Estimates from a network trained on simulations for possibly hypothetical materials.

formula, space group, method, largest longitudinal piezoelectric voltage constant [mV m/N]
BiAs3S6, "Cm, #8", ML-r²SCAN+rVV10 and r²SCAN, 124
Ba2BiLu3O8, "R3m, #160", ML-r²SCAN, 74